Within ML-r2SCAN, the La-Ni-Cu-Pt compound LaNiCu2Pt [Imm2, #44] is found to have a plasma energy ħω_p of 3.81 eV.
AlCuPdRbSe4 [I-42m, #121] was studied in ML-r2SCAN, where its plasma energy ħω_p equals 1.99 eV.
Within ML-r2SCAN+U+rVV10, francium chromium iodide (Fr2CrI4) [I4/mmm, #139] is found to have a plasma energy ħω_p of 1.36 eV.
the Pd-Pt-Cu compound Pd4PtCu5 [P4/mmm, #123] was studied in ML-r2SCAN, where its plasma energy ħω_p equals 5.79 eV.
Within ML-r2SCAN+rVV10, S7Te5 [C2/m, #12] is found to have a plasma energy ħω_p of 2.21 eV.
Within ML-r2SCAN, the Pd-Cu-Ga compound Pd4CuGa8 [Pmm2, #25] is found to have a plasma energy ħω_p of 5.19 eV.
the Hf-Nb-Ga compound Hf2Nb21Ga [Cmm2, #35] was studied in ML-r2SCAN, where its plasma energy ħω_p equals 4.59 eV.
Within ML-r2SCAN, TlHgCr4Se8 [F-43m] is found to have a plasma energy ħω_p of 1.42 eV.
Within ML-r2SCAN, Y4Pd2Ag [P4/mmm] is found to have a plasma energy ħω_p of 4.15 eV.
Within ML-r2SCAN, SrY4Au5 [P4/mmm] is found to have a plasma energy ħω_p of 4.73 eV.
Within ML-r2SCAN, YReSi3 [I4mm] is found to have a plasma energy ħω_p of 4.06 eV.
Within ML-r2SCAN, the Mn-Co-Pd compound MnCoPd3 [C2/m, #12] is found to have a plasma energy ħω_p of 3.85 eV.